Estimates for ideal, clean interfaces

bcc Mo(110) with a hexagonal VB₂(10-11) overlayer by ML-r²SCAN+rVV10 -> W_sep 4.61 J/m2